Rough figures, taken from calculations and perturbed at random

approximate r2SCAN gives vacancy-mediated chlorine diffusion in HfSiO4 [I41/amd] (zircon-type, on O's site, paired with a vacancy of O, charge +1) (remark: At the highest saddle the closed shell isn't the lowest electronic state) a kinetic barrier to long-range diffusion (in all three dimensions) of 4 eV. approximate HSE06 gives a missing O atom beside a C atom occupying an O site in HfO2 [Pca21] a binding energy when E_F lies at the conduction band's bottom of -0.14 eV. approximate HSE06 gives a nearest-neighbor pair of a V_Al vacancy and chlorine on the oxygen site in α-Al2O3 [R-3c] (remark: Cl_O–v_Al can rearrange into a lower defect; v_Al can rearrange into a lower defect) a pair binding energy at total charge 0 of 2.87 eV. approximate HSE06 predicts that the first-neighbour pair formed by the Ga_Si substitutional defect and the C-on-Si substitution in 4H-SiC [P63mc] has a position of the 0/-1 level above the VBM of 0.68 eV. approximate HSE06 predicts that sulfur replacing a nitrogen atom beside boron on the aluminum site in wurtzite AlN [P63mc] has a binding energy (Fermi level at the valence band's top) of 0.58 eV. approximate HSE06 gives the nearest-neighbour pair of La occupying one Zr site and the C_O substitutional defect in HfZrO4 [Pc] (an ordered alloy) a transition level below conduction band (-1/-3) of 1.74 eV. approximate HSE06 gives P on Ge's site next to a vacancy of Ge in α-quartz GeO2 [P3121] (remark: P_Ge–v_Ge can rearrange into a lower defect; v_Ge can rearrange into a lower defect) a binding energy (positive if they attract) (P_Ge(+1) + v_Ge(-2) → P_Ge–v_Ge(-1)) of 2.08 eV. approximate HSE06 gives boron on the carbon site next to a Be_C substitution in cubic diamond (C) a pair binding energy (B_C(-1) + Be_C(+1) → B_C–Be_C(0)) of 1.72 eV.